Estimated by a model fitted to DFT

| compound | theory | interface separation energy [J m-2] |
|---|---|---|
| β-Ta₂N (101̄0) grown on monoclinic Ta₂Te₃ (201̄) | ML-estimated r2SCAN+rVV10 | 1.51 |